an ML model of a dielectric-dependent hybrid with spin–orbit coupling predicts that the junction between KTaO3 and CaZr0.75Ti0.25O3 grown on Ba0.5Sr0.5TiO3(001) (remark: this method failed a lab check) has a hole barrier from the first layer into the second of 0.12 eV.
an ML model of a dielectric-dependent hybrid with spin–orbit coupling predicts that the junction between PbTiO3 and AgTaO3 grown on KTaO3(001) (remark: this method failed a lab check) has a hole barrier from the first layer into the second of 0.54 eV.
an ML model of a dielectric-dependent hybrid with spin–orbit coupling predicts that the junction between β-Al1.25In0.25Ga0.5O3 and β-Al0.75Ga1.25O3 grown on β-Al0.25In0.25Ga1.5O3(010) (remark: this method failed a lab check) has a hole barrier from the first layer into the second of -0.18 eV.
an ML model of a dielectric-dependent hybrid with spin–orbit coupling predicts that the junction between PbHfO3 and BaHf0.25Ge0.75O3 grown on NdScO3(001) (remark: this method failed a lab check) has a hole barrier from the first layer into the second of 0.93 eV.